# Predictions of a model fitted to DFT for possibly hypothetical materials

[ML-DFT-r2SCAN] RbDyHgTe3 (Cmcm, #63), T/K = 300: isotopically pure lattice thermal conductivity = 0.65 W/(m K)
[ML-DFT-r2SCAN] AgYZnSiS4 (I-4, #82), temperature: 300: mean lattice thermal conductivity with one isotope of each element at 300 K by the Boltzmann equation in r2SCAN = 0.90 W/(m K)